Estimates from a network trained on simulations (not first-principles results)

Formula  Symmetry  Method  Average electron effective mass [m_e]
Mo₉Ga₂Zn₂Se₃Br₆O₄₁  P2₁/c, No. 14  ML-r2SCAN  8.2
C26H28Cl2CuN4O8  P-1  ML-r²SCAN+rVV10  19.9
InRbCsBS₄  P2₁, No. 4  ML-r²SCAN+rVV10  0.64
C₂₂H₂₈Ag₂Ni₄O₁₀S₂  P-1, No. 2  ML-r²SCAN+rVV10  13.8
Nb₆NaO₁₅F  Amm2, No. 38  ML-r2SCAN  0.77
CoPdO₃  P6₃cm, No. 185  ML-r²SCAN+U  1.63
K₂TeCl₆  Fm-3m, No. 225  ML-r²SCAN+rVV10  0.59
Tl3PbF7  Cmmm  ML-r2SCAN  0.86
TaInN₂  Pna2₁, No. 33  ML-r2SCAN  0.80
BaAu2F8  I422  ML-r2SCAN  4.9
Ca₂OS  Pnma, No. 62  ML-r2SCAN  0.62
Na3Ni2RuO6  C2/m  ML-r²SCAN+U  4.4
Al₃RbK₂P₆O₂₁  P2₁2₁2₁, No. 19  ML-r2SCAN  0.52
MoAg₂MnK₂Cs₂F₁₂  Cmm2, No. 35  ML-r²SCAN+U  0.84
SnSb₂O₇  P3₂, No. 145  ML-r²SCAN+rVV10  0.274
InNdBa₂O₅  Cmc2₁, No. 36  ML-r2SCAN  0.43
Er₄Tb₆O₁₅  C2/m, No. 12  ML-r2SCAN  0.65
Mo₂In₂CsFrP₄Se₂  P2₁/c, No. 14  ML-r²SCAN+rVV10  1.75
GaSbO₃  C2/c, No. 15  ML-r²SCAN+rVV10  0.77
Bi₃I₂Br₃Cl₄  P1, No. 1  ML-r²SCAN+rVV10  0.96
Tb3MnGaS7  P63  ML-r2SCAN  2.66
VBi₇Sb₂₄S₄₈  Fdd2, No. 43  ML-r²SCAN+rVV10  2.07
InCaLiCl₆  P-31c, No. 163  ML-r²SCAN+rVV10  1.03
Al₃Ba₃N₅  P-1, No. 2  ML-r²SCAN+rVV10  0.86